None of the values below was calculated or measured; each is a machine-learned estimate of what the named method would yield. Some random noise has been added.

The ML-estimated HSE06 result for the sequential binding energy (energy with which the preformed neutral cluster holds one further neutral interstitial) of the complex formed when an interstitial Pt atom joins a vacancy decorated with three As on adjacent substitutional sites in Ge (Fd-3m) is 2.9 eV.
We report the ML-estimated r2SCAN interfacial work of separation for a layer of Sn(100) on a substrate of ZrN(110) (rock salt structure) with 6.2 atoms/nm² of B sandwiched between them (remark: not checked against measurements) as 1.58 J/m².
Next is the nearest-neighbour configuration of the Hf_i defect and the F_i defect in Si2N2O (Cmc21), where ML-estimated HSE06 puts the pair binding energy (neutral charge states, negative if unbound) at 5.7 eV.
In ML-estimated r2SCAN, the relaxed work of separation (impurity left on the energetically preferred surface) associated with the interface between Ir(111) and Fe2P-type Pd2Si(0001) containing 4.6 atoms/nm² of B (remark: not checked against measurements) is 3.00 J/m2.
The energy of segregation (dopant at the optimal interface site minus dopant in the semiconductor) obtained with ML-estimated r2SCAN for one Hf atom in an interstitial position at the Si(110) face beneath a layer of HfOs (relaxed from COD 1523505) (remark: an idealized interface) is about -2.4 eV.
Here the work of adhesion (energy per area to part the interface into relaxed surfaces, leaving the impurity where the energy is lower) for the Cd(0001)-on-rhenium diboride-type ReB2(10-10) interface carrying 11.1 atoms of S per square nanometre (remark: this method has passed no lab check, and failed one on pairs that react) is given by ML-estimated r2SCAN+rVV10 as 0.8 J/m².
